Estimates for ideal, clean interfaces

ML-predicted r2SCAN+rVV10 gives Pmmn Ag3Sn(001) on P63/mmc Co(10-10) a work of separation of 2.57 J/m2.
ML-predicted r2SCAN+rVV10 predicts that monoclinic HZO (102) [ferroelectric hafnia (210)] on a sodium magnesium fluoride (010) substrate has a work of separation of 1.35 J/m2.
ML-predicted r2SCAN+rVV10 predicts that Fm-3m La(100) on Cmcm TaB(010) has a work of separation of 3.39 J/m2.
ML-predicted r2SCAN+rVV10 predicts that I4/mcm Nb5Ge3(110) on Pm-3m TiRe(110) has a work of separation of 4.84 J/m2.
ML-predicted r2SCAN+rVV10 predicts that hexagonal silicon nitride (10-10) on a zinc fluoride (100) substrate has a work of separation of 1.62 J/m2.
ML-predicted r2SCAN+rVV10 predicts that hafnium disilicide (001) on a silicon disulfide (100) substrate (remark: this method failed a lab check: work of separation) has a work of separation of 0.33 J/m2.
ML-predicted r2SCAN+rVV10 gives niobium phosphide (101) on a Ti3AlC (110) substrate a work of separation of 4.65 J/m2.
ML-predicted r2SCAN+rVV10 gives TiW (111) [bcc (111)] on a nickel diantimonide (010) substrate a work of separation of 3.5 J/m2.
ML-predicted r2SCAN+rVV10 predicts that VNi3 (112) on a ruthenium aluminide (100) substrate has a work of separation of 5.28 J/m2.
ML-predicted r2SCAN+rVV10 predicts that BaMoO3 (100) on a bismuth (0001) substrate has a work of separation of 0.8 J/m2.
ML-predicted r2SCAN+rVV10 predicts that Sb2TeSe2 (0001) on a vanadium pentoxide (001) substrate has a work of separation of 0.32 J/m2.
ML-predicted r2SCAN+rVV10 gives PrHg (111) on a rubidium bromide (110) substrate (remark: this method failed a lab check: work of separation) a work of separation of 0.47 J/m2.
ML-predicted r2SCAN+rVV10 gives nickel carbide (11-23) on a dititanium oxide (0001) substrate a work of separation of 6.07 J/m2.
ML-predicted r2SCAN+rVV10 predicts that beryllium carbide (111) on a Ba3Nb2O8 (0001) substrate has a work of separation of 0.62 J/m2.
ML-predicted r2SCAN+rVV10 gives Pm-3m Ti3AlN(100) on I4/mcm Fe2B(001) a work of separation of 4.39 J/m2.
ML-predicted r2SCAN+rVV10 predicts that Fm-3m Pd(100) on Fm-3m HgF2(111) (remark: this method failed a lab check: work of separation) has a work of separation of 1.38 J/m2.
ML-predicted r2SCAN+rVV10 gives Pm-3m TmTl(110) on F-43m HfPdSn(100) (remark: this method failed a lab check: work of separation) a work of separation of 2.24 J/m2.
ML-predicted r2SCAN+rVV10 predicts that TbHg (100) on a MgCu2 (100) substrate has a work of separation of 2.6 J/m2.
ML-predicted r2SCAN+rVV10 gives barium iodide (101) on a Gd3GaO6 (110) substrate a work of separation of 0.7 J/m2.
ML-predicted r2SCAN+rVV10 predicts that Ru5Si3 (010) on an iron palladium (001) substrate has a work of separation of 4.84 J/m2.
ML-predicted r2SCAN+rVV10 gives Im-3m Nb(110) on Pm-3m TbMg(111) a work of separation of 2.57 J/m2.
ML-predicted r2SCAN+rVV10 gives niobium (110) on a BaCu2Se2 (001) substrate (remark: this method failed a lab check: work of separation) a work of separation of 2.84 J/m2.
ML-predicted r2SCAN+rVV10 predicts that Fd-3m LaRh2(110) on I-42d ZnSiAs2(110) (remark: this method failed a lab check: work of separation) has a work of separation of 2.57 J/m2.
ML-predicted r2SCAN+rVV10 gives PdGa (100) on a pentavanadium trisilicide (100) substrate a work of separation of 3.77 J/m2.